Machine-learning estimates, not calculations

[ML-HSE] Ge, defect pair of strontium on a lattice site and nitrogen in an interstitial position (Sr_{Ge}–N_{i}) (remark: shallow levels aren't counted): transition level above valence band (+1/0) = 0.2 eV